Approximate values: calculated results with some random noise added.

The short answer is that the approximate HSE06 association energy (neutral defects, energy cost of separating the pair) for V_Ga–V_N in GaN is about 4.29 eV.
Here the electron barrier from HfO2 into Ba2ZnSb2 for a Ba2ZnSb2(010) (Ibam)/HfO2(001) (P4_2/nmc) junction is given by approximate r²SCAN+rVV10 with HSE06 band edges as about -1.31 eV.
For reference, the approximate r²SCAN+rVV10 with HSE06 band edges electron barrier from Ag2SiO3 into BeSiN2 for a BeSiN2(010) (Pna2_1)/Ag2SiO3(010) (P2_12_12_1) junction is about 3.75 eV.
For the 3D migration barrier of Ru_i migration in 3C-SiC (F-43m, 2+ charge state), approximate HSE06 yields 3.7 eV.
The predicted interfacial work of separation for BaTiO3(100) (P4mm) with a CuSe2(101) (Pnnm) overlayer (remark: this method failed a lab check: work of separation), using approximate r²SCAN+rVV10, is 0.27 J m-2.
Method: approximate HSE06 + SOC; property: electron injection barrier shift; structure: the In-for-Si substitution at plane 4, site 1 (4-fold coordinated by Si) in a-Mo0.33Si0.67-on-Si contact sample 2; value: 0.59 eV.
The value we adopt for the approximate r2SCAN 3D migration energy E_m (upper bound) of Pt_i migration in α-quartz SiO2 (P3_221, 2+ charge state) is 2.05 eV.
At the approximate HSE06 level, the association energy (neutral defects, energy cost of separating the pair) for B_Si–Cl_C in 4H-SiC is 4.07 eV.
Within the approximate r²SCAN with HSE06 band edges approximation, the n-type SBH for Ti2AlC on In2AsP(001) (remark: this method failed a lab check: a barrier's change between two contacts on one III–V crystal; this method failed a lab check: a barrier's change between two nitrides or other such compounds on Si or Ge) takes the value -0.20 eV.
Within the approximate r2SCAN approximation, the metastable trap level E_t − E_v (1-/0) for As on Te's site next to a vacancy of Cd in zinc-blende CdTe (F-43m) (remark: the host may rearrange around As_Te–v_Cd(0); the host may rearrange around As_Te–v_Cd(-1); As_Te–v_Cd can rearrange into a lower defect) takes the value about 0.90 eV.
